Estimated by a model fitted to DFT

RbBr(100)/Cs2O(0001) was studied in ML-r²SCAN+rVV10, where its work of separation (WoS) equals 0.19 J m-2.